Machine-learning estimates, not calculations

[surrogate r²SCAN+rVV10] W(110) on AlN(11−20) (wurtzite structure) (remark: this method failed its lab check): ideal work of separation = 2.63 J/m^2
[surrogate r²SCAN+rVV10] CuRhO2(10-14)/hexagonal BN(0001) stack: ideal work of separation = 0.31 J/m^2
[surrogate r²SCAN+rVV10] cubic LaAlO3(110)/NaLuS2(10-14) stack: ideal work of separation = 1.12 J/m^2
[surrogate r²SCAN+rVV10] NaBiO3(0001)/Zn2PN3(100) stack: ideal work of separation = 0.74 J/m^2
[surrogate r²SCAN+rVV10] Te2O5(10-1)/PtF4(100) stack: ideal work of separation = 1.42 J/m^2
[surrogate r²SCAN+rVV10] AlF3(11-20)/Rb2SnCl6(110) stack: ideal work of separation = 0.55 J/m^2
[surrogate r²SCAN+rVV10] HfSiS(001)/Zr5Te4(110) stack: ideal work of separation = 0.62 J/m^2
[surrogate r²SCAN+rVV10] Ca2Si(011)/TlAgTe(100) stack: ideal work of separation = 1.38 J/m^2
[surrogate r²SCAN+rVV10] film of Sr(001) on rhombohedral trifluoride-structured AlF3(01−12) (remark: this method failed a lab check: a work of adhesion's change between two substrates): ideal work of separation = 0.82 J/m^2
[surrogate r²SCAN+rVV10] Pm-3m TiTc(111) on Pa-3 PdAs2(111): ideal work of separation = 4.7 J/m^2
[surrogate r²SCAN+rVV10] ZnSb2O6(101)/MgTa2O6(101) stack: ideal work of separation = 3.38 J/m^2
[surrogate r²SCAN+rVV10] SrZn2As2(10-11)/AlAs(100) stack: ideal work of separation = 1.07 J/m^2